ML-r2SCAN gives Sc4IrSi3 (space group P4/mmm) a plasma energy of 3.46 eV.